Surrogate-model predictions

hexagonal La2O3, Mg_La-V_O complex
functional: ML-HSE06
remark: shallow levels aren't counted
E_C − ε(+1/0): 1.24 eV

h-BN, aluminum substituting for boron paired with an iron interstitial
functional: ML-HSE06
Fermi-level-dependent binding energy at the conduction band's bottom: 1.32 eV